1. orthorhombic Hf3AlN (001) on SiO2 (101) [P4_12_12]: ML-r2SCAN+rVV10 (remark: this method failed a lab check) work of separation 2.89 J/m^2
2. rhombohedral Sb2Te3 (0001) on trigonal TiTe2 (0001): ML-r2SCAN+rVV10 (remark: this method failed a lab check) work of separation 0.30 J/m^2
3. Fm-3m Au(111) on R-3m Bi2GeTe4(0001): ML-r2SCAN+rVV10 (remark: this method failed a lab check) work of separation 0.74 J/m^2
4. tetragonal ZnSnP2 (110) on cubic SrF2 (111): ML-r2SCAN+rVV10 (remark: this method failed a lab check) work of separation 0.57 J/m^2